Surrogate-model predictions.

According to ML-DFT (r2SCAN), PdSnFe3Ta5 [I4mm] has an abs. cross section per particle volume (small sphere in water, 400–700 nm) of 11.6 μm²/μm³.
At the ML-DFT (r2SCAN) level, RuIn2SrSi [P4/mmm] shows an abs. cross section per particle volume (small sphere in water, 400–700 nm) of 11.6 μm²/μm³.
According to ML-DFT (r2SCAN), Sc3TeCu2Al3 [P-62m] has an abs. cross section per particle volume (small sphere in water, 400–700 nm) of 16.5 μm²/μm³.
At the ML-DFT (r2SCAN) level, Al3CuPd4Ca2 [R-3] shows an abs. cross section per particle volume (small sphere in water, 400–700 nm) of 30.6 μm²/μm³.
According to ML-DFT (r2SCAN), MnPdP [P4/nmm] has an abs. cross section per particle volume (small sphere in water, 400–700 nm) of 16.2 μm²/μm³.
At the ML-DFT (r2SCAN) level, Y4Nb4Al9B4 [C2/m] shows an abs. cross section per particle volume (small sphere in water, 400–700 nm) of 13.0 μm²/μm³.
According to ML-DFT (r2SCAN), AuRh2Ag4Ga6Zr3 [P4mm] has an abs. cross section per particle volume (small sphere in water, 400–700 nm) of 15.3 μm²/μm³.
According to ML-DFT (r2SCAN), CaTaAl6SiRh2 [R3] has an abs. cross section per particle volume (small sphere in water, 400–700 nm) of 14.7 μm²/μm³.